C₉H₁₁BrN₂O₃ (space group P1̄) was studied in ML-r2SCAN+rVV10, where its formation energy equals -0.3 eV/atom.

C₁₄H₁₂CdN₈O₂ (space group P1̄) was studied in ML-r2SCAN+rVV10, where its hole mass equals 9 m_e.

Within ML-r2SCAN, the Zn_Ca–Ca_Zn double antisite in Ca₈Zn₃ (space group P1̄) (charge: 0) is found to have an energy to exchange two nearby atoms of 1.4 eV.

GdIr₃O₆ (space group C2/m) was studied in ML-r2SCAN+U, with HSE06's ε∞, where its static dielectric constant equals 12.

Within ML-HSE06+D3, In₂Cu₂Sn₆GeS₁₂ (space group P1) is found to have a formation energy of -0.4 eV/atom.

CoMnCrO4 (space group Imma) was studied in ML-r2SCAN+U, where its bulk modulus equals 181 GPa.

the W(110)/1L SnS contact was studied in ML-r2SCAN+rVV10, where its unrelaxed work of separation equals 3.8 J/m².

IrO₂(100) (rutile structure) with a NiAl(110) overlayer was studied in ML-r2SCAN+rVV10 (remark: this method failed a lab check), where its work of separation equals 3.5 J/m².

GaAs0.3125P0.6875/Hg0.6875Cd0.1875Mg0.125S0.875Se0.125 on GaSb(001) was studied in ML-HSE06+SOC (remark: this method failed a lab check), where its hole barrier from the first layer into the second equals 0.8 eV.

The (010) surface of Pb2Be8AlTaO14 (space group Pmc21) was studied in ML-r2SCAN, where its surface energy equals 1.1 J/m2.

Within ML-r2SCAN, the (100) face of phosphorus monoxide (PO) (space group Cmce) (from the bulk band edges) is found to have an ionization potential of 5.4 eV.

β-Al0.5In0.5GaO3/β-Ga2O3 on β-Al1.25In0.25Ga0.5O3(−201) was studied in an ML model of a dielectric-dependent hybrid+SOC (remark: this method failed a lab check), where its hole barrier from the first layer into the second equals 0.4 eV.